PbBr₄ [P-43m] by ML-r2SCAN+rVV10 -> predicted band gap 1.04 eV
Li₂Tl₂GaPt₅ [C2/m] by ML-r2SCAN -> predicted band gap 0.00 eV
Sc₂Te₃ [P6₃/mcm] by ML-r2SCAN+rVV10 -> predicted band gap 0.21 eV
Sr2Mg3Zn5Cd10S20 [I-42m] by ML-r2SCAN+rVV10 -> predicted band gap 1.99 eV
CaSrMgOSe₂ [Cmcm] by ML-r2SCAN+rVV10 -> predicted band gap 2.98 eV
AgZrCu6 [Pmm2] by ML-r2SCAN -> predicted band gap 0.00 eV
Mg₁₆F₁₅ [Pmmm] by ML-r2SCAN -> predicted band gap 0.00 eV
Ti₂Ni₉Al [P4/mmm] by ML-r2SCAN -> predicted band gap 0.00 eV
Rb2LiMn3Pb6O18 [P3m1] by ML-r2SCAN -> predicted band gap 0.56 eV
C₆H₆CoNO₃P [P-1] by ML-r2SCAN+rVV10 -> predicted band gap 1.82 eV
IrS₂ [I4₁/amd] by ML-r2SCAN -> predicted band gap 0.00 eV
Cs₂PuCl₆ [Fm-3m] by ML-r2SCAN+rVV10 -> predicted band gap 1.31 eV
Sc₆Pt₅Ge [P2/m] by ML-r2SCAN -> predicted band gap 0.00 eV
Ta₄C₃As₂ [Pmmm] by ML-r2SCAN -> predicted band gap 0.00 eV
Sr₃Pd₂Sn₃ [C2/m] by ML-r2SCAN -> predicted band gap 0.00 eV
BaAu6Sb4 [P-6] by ML-r2SCAN -> predicted band gap 0.00 eV